Machine-learning estimates, not calculations

Q: What does surrogate r2SCAN+rVV10 give for a film of cubic TiW(100) [bcc (100)] on cubic BaO(100) (remark: this method failed a lab check: work of separation)?
A: The work of separation is 1.37 J/m².